Estimated by a model fitted to DFT

monoclinic HfO2, F on O's site next to P on O's site by ML-HSE06 → binding energy associated with F_O(+1) + P_O(+5) → F_O–P_O(+6) -0.77 eV
α-quartz SiO2, Ca-on-Si substitution paired with P on the Si sublattice at nearest-neighbour distance by surrogate HSE06 → binding energy of the +2 complex 0.4 eV
beta-SiC, P_Si-Re_Si pair by ML-HSE06 → equilibrium binding energy at mid-gap -0.37 eV
monoclinic ZrO2 (P21/c), Ge_Zr-Re_Zr complex by estimated HSE06 → binding energy (positive if they attract) (Ge_Zr(0) + Re_Zr(+2) → Ge_Zr–Re_Zr(+2)) 0.35 eV
diamond cubic Si (Fd-3m), P on the Si sublattice immediately neighbouring one Ag atom in place of a host Si atom by ML-HSE06 → energy lowering upon pairing, Ag_Si(-2) + P_Si(+1) → Ag_Si–P_Si(-1) 1.43 eV